MgSe0.625Te0.375/MgS, pseudomorphic on Zn0.125Cd0.875Se(001) / ML-HSE06+SOC (remark: this method failed a lab check) / conduction band discontinuity ΔE_c (positive if higher in MgS): -0.03 eV